Surrogate-model predictions for known or invented materials (not simulated directly).

ML-r2SCAN gives the (20-21) surface of SmMgGa in P-62m a surface energy γ of 1.21 J/m^2.

ML-r2SCAN+rVV10 with HSE06 band edges gives 1L-α-In2Se3 (tetrahedral In down) supported on Rh(111) (remark: this method failed a lab check) a Schottky barrier to the conduction band of 0.47 eV.

ML-r2SCAN+rVV10 gives KPTeS2 in No. 71 an effective hole mass of 0.77 m_e.

ML-r2SCAN predicts that La10Si5Ag3 in No. 152 has an E_form of -0.54 eV atom⁻¹.